# Surrogate-model predictions for real and hypothetical materials (not first-principles results)

[ML-DFT-r2SCAN] Mn2TiSb in Fm-3m: bare plasma frequency ωpl = 3.59 eV
[ML-DFT-r2SCAN] Cu2RhSc6 in Immm: bare plasma frequency ωpl = 1.63 eV
[ML-DFT-r2SCAN] Sr3Si2GeRu3 in P4/nmm: bare plasma frequency ωpl = 2.01 eV
[ML-DFT-r2SCAN] AlGa4Ag3Sr2 in P-4m2: bare plasma frequency ωpl = 5.33 eV
[ML-DFT-r2SCAN] Tl3Cu2Mg4 in C2/m: bare plasma frequency ωpl = 5.80 eV
[ML-DFT-r2SCAN] Zn15CdAu3 in Cmmm: bare plasma frequency ωpl = 7.36 eV
[ML-DFT-r2SCAN] Rh2Pd2Sn5NiAl4Zr6 in Amm2: bare plasma frequency ωpl = 2.13 eV
[ML-DFT-r2SCAN] InAuYb in Imm2: bare plasma frequency ωpl = 3.32 eV
[ML-DFT-r2SCAN] IrMgSi2 in Cmcm: bare plasma frequency ωpl = 4.64 eV
[ML-DFT-r2SCAN] Sc4SIn5 in P4/mmm: bare plasma frequency ωpl = 3.67 eV
[ML-DFT-r2SCAN] Sc4NP2 in I-42d: bare plasma frequency ωpl = 2.00 eV
[ML-DFT-r2SCAN] Dy3Rh4Ge13 in Pm-3n: bare plasma frequency ωpl = 2.30 eV